## melt-quenched amorphous ITZO (Sn:In:Zn = 35:33:32)
ML-r2SCAN+rVV10 results
remark: a learned potential made the glass
material density: 6.48 g/cm^3

## amorphous Ge51Sn29Ga20 oxide
ML-r2SCAN+rVV10 results
remark: a learned potential made the glass
material density: 5.02 g/cm^3

## melt-quenched amorphous Hf-Ta-O (cation ratio Hf:Ta = 78:22)
ML-r2SCAN+rVV10 results
remark: a learned potential made the glass
material density: 9.17 g/cm^3

## amorphous Ti62Cu21Mg17 oxide
ML-r2SCAN+rVV10 results
remark: a learned potential made the glass
material density: 4.15 g/cm^3

## amorphous Al79Sc21 oxynitride with 18% N
ML-r2SCAN+rVV10 results
remark: a learned potential made the glass
material density: 3.26 g/cm^3

## melt-quenched amorphous (Ga0.54B0.46)2O3
ML-r2SCAN+rVV10 results
remark: a learned potential made the glass
material density: 3.78 g/cm^3

## melt-quenched amorphous Zr-Bi-Ti-O (cation ratio Zr:Bi:Ti = 77:17:6)
ML-r2SCAN+rVV10 results
remark: a learned potential made the glass
material density: 6.04 g/cm^3

## melt-quenched amorphous S-Se-Hf (36 at.% Se and 10 at.% Hf, balance S)
ML-r2SCAN+rVV10 results
remark: a learned potential made the glass
material density: 3.55 g/cm^3

## melt-quenched amorphous Se-Ge-Sb-Te (31 at.% Ge, 12 at.% Sb and 7 at.% Te, balance Se)
ML-r2SCAN+rVV10 results
remark: a learned potential made the glass
material density: 4.85 g/cm^3

## a-Fe-Hf-Ni-Si (24 at.% Hf, 17 at.% Ni and 6 at.% Si, balance Fe)
ML-r²SCAN results
remark: a learned potential made the glass
material density: 10.12 g/cm^3

## a-Zr-As-Ge (27 at.% As and 8 at.% Ge, balance Zr)
ML-r2SCAN+rVV10 results
remark: a learned potential made the glass
material density: 6.47 g/cm^3

## melt-quenched amorphous Zr-Ge-La-O (cation ratio Zr:Ge:La = 74:17:9)
ML-r2SCAN+rVV10 results
remark: a learned potential made the glass
material density: 5.41 g/cm^3